Task: estimate the ML-DFT-r2SCAN result for Y2Nb6CuSnS12 [P-42m].
Answer: intraband plasma frequency 1.8 eV

Q: What does ML-DFT-r2SCAN give for GeSb (germanium antimonide) [Cmcm]?
A: The intraband plasma frequency is 7.1 eV.

Q: What does ML-DFT-r2SCAN give for YPd14Ag [P4/mmm]?
A: The intraband plasma frequency is 4.2 eV.

Task: estimate the ML-r²SCAN+rVV10 result for Ba3Ca2Ni10Sb5As5 [P-1].
Answer: intraband plasma frequency 2.6 eV

Q: What does ML-DFT-r2SCAN give for Mn3Zn4 [C2/m]?
A: The intraband plasma frequency is 3.6 eV.

Q: What does ML-DFT-r2SCAN give for Sr4Al7Co7Ni2Sn6 [P-3m1]?
A: The intraband plasma frequency is 2.6 eV.

Q: What does ML-r²SCAN+rVV10 give for Zr4PTe5 [C2/m]?
A: The intraband plasma frequency is 2.5 eV.

Q: What does ML-DFT-r2SCAN give for LaSi (lanthanum monosilicide) [Cmcm]?
A: The intraband plasma frequency is 3.1 eV.